Be1 Cd1 Mg1 Mn2 Te5 in I4̄m2, no. 119, silicon incorporated on the manganese sublattice by ML-HSE06 (remark: further charges may be stable) -> (0/−) CTL above the VBM 2.00 eV